Estimated by a model fitted to DFT

We ran estimated DFT-HSE06 on B on Si's site next to Sc on C's site in 4H-SiC in P63mc (remark: shallow levels aren't counted) and found that its transition level below conduction band (+2/+1) is 3 eV.